Surrogate-model predictions

compound & functional & work of interfacial separation [J m⁻²] \\
\hline
C15 MgCu2(111) grown on orthorhombic V6Si5(110) & estimated r2SCAN+rVV10 & 3.26 \\
tetragonal Sr3Ti2O7(001) grown on trigonal AgScSe2(10-12) & estimated r2SCAN+rVV10 & 1.04 \\
tetragonal Ca4As2O(001) grown on rhombohedral Ga3PO7(11-20) & estimated r2SCAN+rVV10 & 2.57 \\
cubic copper tantalum selenide (100) grown on orthorhombic palladium disulfide (001) & estimated r2SCAN+rVV10 & 0.58 \\
Td-TaIrTe4(001) grown on hexagonal carbon(0001) & estimated r2SCAN+rVV10 & 0.3 \\
P63/mmc Be(0001) on Im-3m K(111) & estimated r2SCAN+rVV10 & 1.18 \\
orthorhombic platinum monogermanide (001) grown on hexagonal niobium nitride (10-10) & estimated r2SCAN+rVV10 & 1.48 \\
cubic tetrairon nitride (111) grown on hexagonal La10Si8O3(10-10) & estimated r2SCAN+rVV10 & 2.72 \\
cubic lutetium monosulfide (100) grown on hexagonal Ta4AlC3(0001) & estimated r2SCAN+rVV10 & 2.31 \\
cubic manganese selenide (100) grown on tetragonal tungsten trioxide (001) & estimated r2SCAN+rVV10 & 0.64 \\
hexagonal SrPd5(10-10) grown on fcc platinum(100) & estimated r2SCAN+rVV10 & 3.37 \\
orthorhombic YGe3(010) grown on fcc actinium(111) & estimated r2SCAN+rVV10 & 2.39 \\